{"compound": "amorphous Mg35Ba25C20Sc20 oxide", "method": "ML-r2SCAN with HSE06's shift", "remark": "a learned potential made the glass; this method failed a lab check", "refractive index n at λ = 633 nm": 1.80}
{"compound": "a-(GeO2)0.913(B2O3)0.087", "method": "ML-r2SCAN with HSE06's shift", "remark": "a learned potential made the glass; this method failed a lab check", "refractive index n at λ = 633 nm": 1.61}
{"compound": "a-(TiO2)0.66(ZrO2)0.34", "method": "ML-r2SCAN with HSE06's shift", "remark": "a learned potential made the glass; this method failed a lab check", "refractive index n at λ = 633 nm": 2.35}
{"compound": "a-HfO2–SnO2 (95 mol% HfO2, 5 mol% SnO2)", "method": "ML-r2SCAN with HSE06's shift", "remark": "a learned potential made the glass; this method failed a lab check", "refractive index n at λ = 633 nm": 2.09}
{"compound": "a-Si0.72Zr0.24B0.04O0.83N0.766", "method": "ML-r2SCAN with HSE06's shift", "remark": "a learned potential made the glass; this method failed a lab check", "refractive index n at λ = 633 nm": 1.95}
{"compound": "a-Si0.81Ti0.19O0.669N0.887", "method": "ML-r2SCAN with HSE06's shift", "remark": "a learned potential made the glass; this method failed a lab check", "refractive index n at λ = 633 nm": 2.00}
{"compound": "a-Ta22P50O28 (at.%, 2.590 g/cc)", "method": "ML-r2SCAN with HSE06's shift", "remark": "a learned potential made the glass; this method failed a lab check", "refractive index n at λ = 633 nm": 3.0}
{"compound": "a-(BaO)0.597(TiO2)0.298(Nb2O5)0.105", "method": "ML-r2SCAN with HSE06's shift", "remark": "a learned potential made the glass; this method failed a lab check", "refractive index n at λ = 633 nm": 1.94}
{"compound": "amorphous Mg65Hf23Ni12 oxide", "method": "ML-r2SCAN with HSE06's shift", "remark": "a learned potential made the glass; this method failed a lab check", "refractive index n at λ = 633 nm": 1.86}
{"compound": "amorphous Ta67Ge19Hf14 oxide", "method": "ML-r2SCAN with HSE06's shift", "remark": "a learned potential made the glass; this method failed a lab check", "refractive index n at λ = 633 nm": 2.02}
{"compound": "a-(La2O3)0.87(Al2O3)0.1(Ta2O5)0.03", "method": "ML-r2SCAN with HSE06's shift", "remark": "a learned potential made the glass; this method failed a lab check", "refractive index n at λ = 633 nm": 2.06}
{"compound": "a-Te89H11 (at.%, 2.099 g/cc)", "method": "ML-r2SCAN with HSE06's shift", "remark": "a learned potential made the glass; this method failed a lab check", "refractive index n at λ = 633 nm": 2.7}
{"compound": "amorphous Si57Hf43 oxide", "method": "ML-r2SCAN with HSE06's shift", "remark": "a learned potential made the glass; this method failed a lab check", "refractive index n at λ = 633 nm": 1.71}
{"compound": "a-Ga0.62Ba0.38O0.45N0.573", "method": "ML-r2SCAN with HSE06's shift", "remark": "a learned potential made the glass; this method failed a lab check", "refractive index n at λ = 633 nm": 2.16}
{"compound": "amorphous Hf56Al44 oxynitride with 17% N", "method": "ML-r2SCAN with HSE06's shift", "remark": "a learned potential made the glass; this method failed a lab check", "refractive index n at λ = 633 nm": 2.05}
{"compound": "a-B55H31C14 (2.618 g/cc)", "method": "ML-r2SCAN with HSE06's shift", "remark": "a learned potential made the glass; this method failed a lab check", "refractive index n at λ = 633 nm": 3.1}
{"compound": "a-La0.51Al0.28Hf0.11Si0.1O0.397N0.806", "method": "ML-r2SCAN with HSE06's shift", "remark": "a learned potential made the glass; this method failed a lab check", "refractive index n at λ = 633 nm": 2.34}
{"compound": "a-(ZnO)0.536(In2O3)0.117(WO3)0.19(HfO2)0.156", "method": "ML-r2SCAN with HSE06's shift", "remark": "a learned potential made the glass; this method failed a lab check", "refractive index n at λ = 633 nm": 2.05}
{"compound": "a-(TiO2)0.841(Ta2O5)0.136(BaO)0.023", "method": "ML-r2SCAN with HSE06's shift", "remark": "a learned potential made the glass; this method failed a lab check", "refractive index n at λ = 633 nm": 2.33}
{"compound": "amorphous Ge46Ti39C15 oxide", "method": "ML-r2SCAN with HSE06's shift", "remark": "a learned potential made the glass; this method failed a lab check", "refractive index n at λ = 633 nm": 1.87}
{"compound": "amorphous Ta73Y27 oxynitride with 27% N", "method": "ML-r2SCAN with HSE06's shift", "remark": "a learned potential made the glass; this method failed a lab check", "refractive index n at λ = 633 nm": 2.29}
{"compound": "a-(In2O3)0.399(SiO2)0.517(ZnO)0.084", "method": "ML-r2SCAN with HSE06's shift", "remark": "a learned potential made the glass; this method failed a lab check", "refractive index n at λ = 633 nm": 1.85}
{"compound": "a-(La2O3)0.418(SrO)0.582", "method": "ML-r2SCAN with HSE06's shift", "remark": "a learned potential made the glass; this method failed a lab check", "refractive index n at λ = 633 nm": 1.98}
{"compound": "amorphous Ca39Sn26In20Al15 oxide", "method": "ML-r2SCAN with HSE06's shift", "remark": "a learned potential made the glass; this method failed a lab check", "refractive index n at λ = 633 nm": 1.91}